Machine-learning estimates, not calculations

[estimated DFT-HSE06] monoclinic HfO2 (P21/c), Ta on Hf's site next to interstitial Ni (remark: shallow levels aren't counted): transition level above valence band (0/-1) = 5.01 eV
[ML-predicted DFT-HSE06] h-BN (P63/mmc), Ni on B's site next to interstitial F (remark: shallow levels aren't counted): transition level above valence band (0/-1) = 2.17 eV
[ML-predicted DFT-HSE06] beta-Ga2O3 (C2/m), Br on O's site next to Mo on Ga's site (remark: shallow levels aren't counted): transition level above valence band (+4/+3) = 1.02 eV